Machine-learning estimates for possibly hypothetical materials (not first-principles results).

When the (100) surface of V2Ru3In intermetallic in P4/mmm, #123 is calculated with an ML model of the study of adsorption in HSE06 (starting from r2SCAN's structures), the ΔE_ads(CO) at the HSE06 level is -2.23 eV.

We ran ML-DFT-r2SCAN on the (102) surface of ordered Ba0.625Sr0.25Ca0.125 in Pmc2_1, #26 and found that its adsorption energy of NH3 calculated with the r²SCAN functional is -0.79 eV.

We ran ML-DFT-r2SCAN on the (121) surface of niobium vanadium carbide (NbV3C2) in Imma, #74 and found that its fluorine adsorption energy calculated with the r²SCAN functional is -2.62 eV.

We ran ML-RPBE on the (10-10) surface of CuSi2HgIr3 in P-62m, #189 and found that its RPBE adsorption energy of CO is -1.64 eV.

When the (10-12) surface of Cr2NaAs2S4 in P-3m1, #164 is calculated with ML-DFT-r2SCAN, the fluorine adsorption energy calculated with the r²SCAN functional is -0.62 eV.

We ran ML-RPBE on the (51-2) surface of manganese vanadium oxide (MnV3O8) in Cm, #8 and found that its ΔE_O (RPBE) is 1.56 eV.

When the (010) surface of strontium erbium copper sulfide (SrErCuS3) in Cmcm, #63 is calculated with ML-DFT-r2SCAN, the adsorption energy of N2 calculated with the r²SCAN functional is 2.06 eV.

We ran ML-RPBE on the (211) surface of strontium rhodium telluride (SrRh4Te2) in P4_2/mnm, #136 and found that its RPBE adsorption energy of OOH is 2.99 eV.